Estimates, from a fitted model

compound | ML-estimated Debye θ [K]
K$_{0.8075}$Na$_{0.1425}$Ni$_{1.86}$Se$_2$ is 203
Nb$_{4.67}$Te$_4$P$_{0.1}$ (space group I4/m) is 252
ScBRu is 474
Au$_2$Pd$_4$Lu is 236
Fe$_5$Si$_4$ is 578
RuGaLu is 254
Co$_2$Mn is 431
GeTePt is 299